Estimates for ideal, clean interfaces

Task: estimate the ML-estimated r2SCAN+rVV10 result for Fm-3m Pd(111) on P63/mmc BaAgSb(11-20) (remark: this method failed a lab check: work of separation).
Answer: work of separation 2.4 J/m²

Task: estimate the ML-estimated r2SCAN+rVV10 result for BaO(100)/CaF<sub>2</sub>(111).
Answer: work of separation 0.3 J/m²

Q: What does ML-estimated r2SCAN+rVV10 give for P6/mmm SrPd5(0001) on Pmmn Ag3Sn(100)?
A: The work of separation is 3 J/m².

Q: What does ML-estimated r2SCAN+rVV10 give for Th(111)/PtSi(100)?
A: The work of separation is 3.7 J/m².

Task: estimate the ML-estimated r2SCAN+rVV10 result for Nb<sub>2</sub>GaC(0001)/Ag<sub>2</sub>BaSnS<sub>4</sub>(010) (remark: this method failed a lab check: work of separation).
Answer: work of separation 2.9 J/m²

Task: estimate the ML-estimated r2SCAN+rVV10 result for Mo(110)/Ta<sub>3</sub>B<sub>2</sub>(111).
Answer: work of separation 5.2 J/m²

Task: estimate the ML-estimated r2SCAN+rVV10 result for R-3m LaCuO2(01-12) on Pnma SrCaSi(001).
Answer: work of separation 1 J/m²

Q: What does ML-estimated r2SCAN+rVV10 give for P6/mmm VB2(10-11) on P4/nmm SnO(001) (remark: this method failed a lab check: work of separation)?
A: The work of separation is 1.1 J/m².

Task: estimate the ML-estimated r2SCAN+rVV10 result for a film of Os(0001) on Re-terminated ReB<sub>2</sub>(0001) (remark: this method has passed no lab check, and failed one on pairs that react).
Answer: work of separation 6.7 J/m²

Q: What does ML-estimated r2SCAN+rVV10 give for P6/mmm NbB2(10-11) on I4/mmm In(110)?
A: The work of separation is 1.6 J/m².

Q: What does ML-estimated r2SCAN+rVV10 give for Nb<sub>3</sub>Sn(110)/PrPt<sub>2</sub>(110)?
A: The work of separation is 4.7 J/m².

Task: estimate the ML-estimated r2SCAN+rVV10 result for tetragonal ZrO<sub>2</sub>(100)/Sc<sub>4</sub>C<sub>3</sub>(110).
Answer: work of separation 3.6 J/m²